Surrogate-model predictions

Formula  Functional  Remark  W_sep [J/m²]
NbTe₂(201̄) on Ni₅Ge₃(110)  ML-r2SCAN+rVV10  -  1.33
Ru₂Si(100) on YGa₂(101̄1)  ML-r2SCAN+rVV10  -  3.51
V₃S(100) on Ba₅Sb₄(100)  ML-r2SCAN+rVV10  this method failed a lab check: work of separation  1.77
ScRh₃(110) on SrAg₅(101̄0)  ML-r2SCAN+rVV10  -  2.59
TaN(112̄0) [P6̄2m] on NaF(100)  ML-r2SCAN+rVV10  this method failed a lab check: work of separation  0.27
MoP₂(010) on rhombohedral Al₂O₃(011̄2)  ML-r2SCAN+rVV10  this method failed a lab check: work of separation  0.67
Ni₂Si(001) on Te(101̄0)  ML-r2SCAN+rVV10  this method failed a lab check: work of separation  1.83
AlSb(110) on ZnSiAs₂(110)  ML-r2SCAN+rVV10  -  0.88
Ag(111) on Ca₃VN₃(001)  ML-r2SCAN+rVV10  this method failed a lab check: work of separation  1.48
Y₃Ge₅(001) on Al₅C₃N(0001)  ML-r2SCAN+rVV10  this method failed a lab check: work of separation  0.92
NiB(111) on Mo(110)  ML-r2SCAN+rVV10  -  4.9
GdScO₃(100) on MgGeP₂(001)  ML-r2SCAN+rVV10  -  1.2